Predictions of a model fitted to DFT for known or invented materials.

ML-DD-RSH-CAM with spin-orbit coupling run on rubidium magnesium hydride (RbMgH3) [P63/mmc] finished: estimated band gap = 5.2 eV